Estimates, from a fitted model

Columns: ML-estimated incompressibility [GPa]; ML-estimated thermal conductivity k [W/(cm K)]; ML-estimated heat of formation [eV/atom]
Ti(CoS2)2: 80 0.0233 -0.9
ScHS₂: 34 0.0470 -1.4
HfAsRh: 190 0.0480 -1.1
B₀.₅C₀.₅N₀.₆₇: 46 0.51 -0.45
CeP2Au2: 100 0.068 -0.72
C₄SBr₂: 10 0.0245 0.22
Hf₃Fe₈W: 190 0.119 -0.21
Nb₀.₈Hf₀.₂N₁.₀₆: 300 0.317 -1.4
CsEuFe₄P₄: 58 0.0343 -0.74
ReRuNiFe: 260 0.291 -0.01
dimanganese nitride (Mn₂N): 140 0.105 -0.38
TmTiAgGe₂: 100 0.078 -0.63
Sr(CoB3)4: 200 0.209 -0.32
Rb₆ZrBeI₁₂: 11 0.00363 -1.4
Eu₂TlHO₄: 90 0.0262 -2.5
CsPb₀.₉K₀.₀₅F₂.₉₅ (No. 221): 33 0.0077 -2.6